Estimated by a model fitted to DFT

## orthorhombic TaNi3(010) grown on cubic Li2Se(111)
ML-r²SCAN+rVV10 results
remark: this method failed a lab check: work of separation
work of separation (WoS): 1.34 J/m2

## tetragonal ZnCN2(110) grown on trigonal BeF2(10-10)
ML-r²SCAN+rVV10 results
work of separation (WoS): 0.77 J/m2